compound	method	interfacial energy [J/m²]
ZrNi2Ga/AlGaAs2(001)	ML-r²SCAN	0.4
TiCu2Al on N-terminated diamond(001)	ML-r²SCAN	2.0
LaRh2/GaAs(100)	ML-r²SCAN	-0.3
Ru2Si/Ge(100)	ML-r²SCAN	0.8
ZrVSi/O-terminated diamond(110)	ML-r²SCAN	-3.5
Li/4H-SiC(000-1)	ML-r²SCAN	1.1
IrGe/BP(001)	ML-r²SCAN	1.0
NbAl3/AlN(0001)	ML-r²SCAN	2.0
Lu/InGaP2(001)	ML-r²SCAN	-3.5
NiGa on Si(001), with segregated As	ML-r²SCAN	0.7
BeAu on Si(110)	ML-r²SCAN	0.8
PdGa/ZnTe(001)	ML-r²SCAN	1.0